Within ML-r2SCAN with HSE06's shift, melt-quenched amorphous As$_{47}$Ge$_{14}$Hf$_{35}$Se$_{4}$ (remark: a learned potential made the glass; this method failed a lab check) is found to have an estimated Tauc gap of 2.03 eV. Within ML-r2SCAN+U, As$_{2}$CaCoMgO$_{8}$ (P$\bar{1}$) (remark: without LO-TO splitting) is found to have a highest zone-center phonon frequency of 893 cm-1. Within ML-DFT-r2SCAN, CCo$_{2}$La$_{2}$Sb$_{2}$ (C2/m) is found to have a bulk modulus of 78 GPa. Within ML-DFT-r2SCAN, a crystalline ZrC/a-ZrO$_{2}$ stack (remark: a learned potential made the glass; this method failed a lab check) is found to have an effective work function of 4.39 eV. Within ML-DFT-r2SCAN, the CFN$_{2}$Tb(010) surface (Cmcm) is found to have a surface energy of 0.67 J/m2. Within ML-DFT-HSE06, Na$_{4}$O$_{4}$Pb (P$\bar{1}$) is found to have an electronic permittivity of 3.00. ZnTiNb2O8 (C2/c) was studied in ML-DFT-HSE06, where its static dielectric constant equals 34.0. Within ML-DFT-r2SCAN, V at infinite dilution in face-centered cubic Pd is found to have a heat of solution from its element of -1.54 eV. Within ML-DFT-r2SCAN, the Ge$_{2}$HfO$_{7}$Pb(100) surface (C2) is found to have an ionization energy of 7.02 eV. Within ML-DFT-r2SCAN, C$_{5}$Dy$_{2}$PTi$_{2}$Zr$_{4}$ (R$\bar{3}$m) (remark: 4f levels left out) is found to have an estimated band gap of 0.00 eV. Within ML-DFT-HSE06, AsNbO$_{5}$ (P4/nmm) is found to have a formation energy of -1.97 eV/atom. the Al$_{2}$Fe$_{3}$Ni(10$\bar{1}$1) surface (P6$_{3}$/mmc) was studied in ML-DFT-PBEsol, where its work function equals 4.33 eV. bilayer InSiS3 was studied in ML-r2SCAN+rVV10 (remark: this method failed a lab check), where its work of separation equals 0.242 J/m². Within ML-r2SCAN+rVV10, amorphous Se52Si48 oxide (remark: a learned potential made the glass) is found to have a density of 3.35 g/cm³. Within an ML model of a dielectric-dependent hybrid + SOC, LaAlO3/NaVO3 on NdGaO3(001) (remark: this method failed a lab check) is found to have an electron barrier from the first layer into the second of -2.14 eV. the Ga$_{3}$Hf$_{2}$Ni$_{15}$Y$_{6}$Zr(10$\bar{1}$0) surface (P6$_{3}$/mmc) was studied in ML-BEEF-vdW, on RPBE's structures, where its adsorption energy of O by BEEF-vdW equals -2.76 eV. Within ML-DFT-r2SCAN, the neutral Na vacancy (V$_{\mathrm{Na}}$) in Cl$_{18}$HNa$_{6}$Zr$_{6}$ (P1) (sodium-rich environment) is found to have a formation energy of 1.95 eV. Within ML-HSE06 + SOC, CdS$_{1-x}$Te$_{x}$ (x = 0.4375)/InAs on a (001) GaSb substrate (remark: this method failed a lab check) is found to have an electron barrier from the first layer into the second of -0.57 eV. Pb(001) on YAlO3(100) (orthorhombic perovskite structure) was studied in ML-r2SCAN+rVV10 with HSE06 band edges, where its electron barrier equals 3.21 eV. Within ML-DFT-HSE06, the N vacancy (V$_{\mathrm{N}}$) in Ge$_{2}$HfN$_{4}$ (Imm2) (remark: further charges may be stable) is found to have a transition level above valence band (+1/0) of 2.24 eV. the VPd$_{3}$/AlGaN$_{2}$(0001) metal-semiconductor junction was studied in ML-r2SCAN with HSE06 band edges (remark: this method failed a lab check), where its electron barrier equals 1.87 eV. Within ML-DFT-r2SCAN, Y4ScCr3 (P4/mmm) is found to have a bulk modulus of 51.3 GPa. the Cu$_{3}$Au(111)/ScB$_{2}$(10$\bar{1}$1) interface was studied in ML-r2SCAN+rVV10 (remark: this method failed a lab check), where its work of separation equals 2.89 J/m². Within ML-r2SCAN+rVV10, AgBr$_{8}$KMn$_{2}$ (P$\bar{1}$) is found to have a hole mass of 2.11 m_e.